{"compound": "LuYPtSi3", "space_group": "No. 44", "method": "ML-r2SCAN meta-GGA", "L* (CIELAB colour)": 75.9}
{"compound": "Ti5VRu4", "space_group": "No. 123", "method": "ML-r2SCAN meta-GGA", "L* (CIELAB colour)": 80.5}